# Estimates from a network trained on simulations for known or invented materials (not simulated directly)

C18H22NiO14 [P-1] | ML-r²SCAN (remark: without LO-TO splitting) | highest zone-center phonon frequency: 3495 cm-1
CeHo3S6 [P21/m] | ML-r²SCAN (remark: without LO-TO splitting) | highest zone-center phonon frequency: 336 cm-1
Cs9PbAu2F9 [Cmcm] | ML-r²SCAN (remark: without LO-TO splitting) | highest zone-center phonon frequency: 324 cm-1
BaZnFe4O8 [P-31m] | ML-PBEsol+U (remark: without LO-TO splitting) | highest zone-center phonon frequency: 768 cm-1
Ba4CaS5 [R-3m] | ML-r2SCAN+rVV10 (remark: without LO-TO splitting) | highest zone-center phonon frequency: 274 cm-1
Zn2AuGaTe4 [P43] | ML-r²SCAN (remark: without LO-TO splitting) | highest zone-center phonon frequency: 212 cm-1
Sm2Cr2IBrO8 [C2/m] | ML-r²SCAN (remark: without LO-TO splitting) | highest zone-center phonon frequency: 902 cm-1
PbSn2O6 [P21/c] | ML-r2SCAN+rVV10 (remark: without LO-TO splitting) | highest zone-center phonon frequency: 720 cm-1
Cs4Ga7FeS12 [Cmcm] | ML-r²SCAN (remark: without LO-TO splitting) | highest zone-center phonon frequency: 406 cm-1
La6Zn16Si7 [Fm-3m] | ML-r²SCAN (remark: without LO-TO splitting) | highest zone-center phonon frequency: 312 cm-1
SrNi2Sb2F14 [P21/c] | ML-PBEsol+U (remark: without LO-TO splitting) | highest zone-center phonon frequency: 612 cm-1
La14Fe7Ni7Mo3O46 [Fd-3m] | ML-r2SCAN+U (remark: without LO-TO splitting) | highest zone-center phonon frequency: 711 cm-1
ScLuCrF6 [C2] | ML-r2SCAN+U (remark: without LO-TO splitting) | highest zone-center phonon frequency: 513 cm-1
BaCaZnTe3 [Pnma] | ML-r²SCAN (remark: without LO-TO splitting) | highest zone-center phonon frequency: 207 cm-1
Sc2Nb6Zn3SiPt4 [C2] | ML-r²SCAN (remark: without LO-TO splitting) | highest zone-center phonon frequency: 332 cm-1
Bi16Sn15RuO56 [P-1] | ML-r²SCAN (remark: without LO-TO splitting) | highest zone-center phonon frequency: 727 cm-1
CsH5RuC9N6 [P21/m] | ML-r²SCAN (remark: without LO-TO splitting) | highest zone-center phonon frequency: 3233 cm-1
K2Al2Sb2O7 [P-3m1] | ML-r²SCAN (remark: without LO-TO splitting) | highest zone-center phonon frequency: 1004 cm-1
Ca6P3N [R-3] | ML-r2SCAN+rVV10 (remark: without LO-TO splitting) | highest zone-center phonon frequency: 397 cm-1
ZrAl2Si [Cmcm] | ML-r²SCAN (remark: without LO-TO splitting) | highest zone-center phonon frequency: 409 cm-1
Bi2Sn2Te5 [P-3m1] | ML-r2SCAN+rVV10 (remark: without LO-TO splitting) | highest zone-center phonon frequency: 143 cm-1
Ag2BeGeS4 [Pc] | ML-r2SCAN+rVV10 (remark: without LO-TO splitting) | highest zone-center phonon frequency: 515 cm-1
HgC2NH8Br3 [P21/m] | ML-r2SCAN+rVV10 (remark: without LO-TO splitting) | highest zone-center phonon frequency: 3357 cm-1
Bi6UO12 [R-3] | ML-r²SCAN (remark: without LO-TO splitting) | highest zone-center phonon frequency: 731 cm-1